Values estimated by a neural network for known or invented materials (not simulated directly):

tetragonal Y₅La₄Pt₄ (I4/m, No. 87) by ML-r²SCAN → predicted E_g^SOC 0.00 eV